compound & symmetry & method & imaginary dielectric function ε_2 (interband only) at 1.5 eV \\
\hline
BiMn2Te2 & P63/mmc & ML-r2SCAN+rVV10 & 17 \\
Y9Zn6Co2Sn3 & Pnn2 & ML-r²SCAN & 23 \\
SrPtMo2 & Cmcm & ML-r²SCAN & 22 \\
LaZr3Ti7Si4Ni2 & P4/mmm & ML-r²SCAN & 26 \\
CaIn2Ga2Sb3Pt12 & P4mm & ML-r²SCAN & 33 \\
Nb2ZnGaPt2 & P2/c & ML-r²SCAN & 31 \\
Fe3Pb & Pmmn & ML-r²SCAN & 23 \\
BaSr12YAl2Ag9 & Cmcm & ML-r²SCAN & 13 \\
Ti5HgSn4 & P4/mmm & ML-r²SCAN & 22 \\
SrHf3Zr3Al3Cr4 & Cmmm & ML-r²SCAN & 26 \\
La2Ir2Au & Immm & ML-r²SCAN & 21 \\
Sc4Fe3Zn & P4/mmm & ML-r²SCAN & 14 \\
CdZn5Os4 & C2/m & ML-r²SCAN & 28 \\
Zr3TlPtAu2O7 & R-3 & ML-r²SCAN & 2.4 \\
HfMgTi3Ni3Sb4 & P21/m & ML-r²SCAN & 21 \\
Zr2Pd3CuSi4 & P-4m2 & ML-r²SCAN & 22 \\
NbSi & Pnma & ML-r²SCAN & 24 \\
HfSc2VB6 & P4/mmm & ML-r²SCAN & 20 \\
La6Ru2In & C2/m & ML-r²SCAN & 28 \\
Sc4Co3Ca & P4/mmm & ML-r²SCAN & 17 \\
Hf7Ga6B2Ir6 & Cm & ML-r²SCAN & 20 \\
TiNi2 & Fd-3m & ML-r²SCAN & 44 \\
Dy3VO & P63/mmc & ML-r²SCAN & 19 \\
Cr3IrN & Pm-3m & ML-r²SCAN & 32 \\
La5Ag2Ga2 & Cmce & ML-r²SCAN & 23 \\
Hf3TiSn2C2 & P-31m & ML-r²SCAN & 17 \\
MgSbIrRh2Au6 & Pm & ML-r²SCAN & 28 \\
BaY2Mg & P4/mmm & ML-r²SCAN & 20 \\
HfSc4Al2Sb & C2/m & ML-r²SCAN & 24 \\
TiV5S4 & P4/mmm & ML-r²SCAN & 22 \\
Zn17InGe2Au18 & P63/mmc & ML-r²SCAN & 32 \\
Ti2Ni2Co & P4/mbm & ML-r²SCAN & 27 \\